Estimates from a network trained on simulations (not calculations):

We ran ML-r²SCAN+rVV10 on C7H7F5Mn (P-1, no. 2) and found that its formation energy from the elements is -0.75 eV atom⁻¹.
When the (100) surface of Sc5Ni2 (C2/c) is calculated with ML-r2SCAN meta-GGA, the vacuum work function is 2.97 eV.
We ran ML-r²SCAN+rVV10 with HSE06 band edges on a substitutional lithium impurity at the magnesium site in SnMgCuAgSe4 (P42/mmc, no. 131) (optimal growth conditions for forming the defect) (remark: further charges may be stable) and found that its midgap formation energy is 0.31 eV.
We ran ML-r2SCAN meta-GGA on Cu3YSr2O7 (Pmmm, no. 47) and found that its incompressibility is 137 GPa.